Rough figures, taken from calculations and perturbed at random

crystal, system, theory, result
sapphire (Al2O3), F–Hf complex (FO–HfAl), approximate HSE06 hybrid DFT, "binding energy of the complex ((F_{O}–Hf_{Al})^{+1} from F_{O}^{+1} + Hf_{Al}^{0}, positive = bound) 0.14 eV"
diamond (C), Sn–vacancy pair (SnC–VC), approximate HSE06 hybrid DFT, "binding energy of the complex ((Sn_{C}–V_{C})^{-1} from Sn_{C}^{0} + V_{C}^{-1}, positive = bound) 9.75 eV"